Machine-learning estimates, not calculations

When a P6/mmm HfB₂ (10-11)/Fm-3m SrS (100) junction is calculated with ML-estimated r²SCAN+rVV10 (remark: this method failed a lab check: work of separation), the work of separation is 0.98 J/m².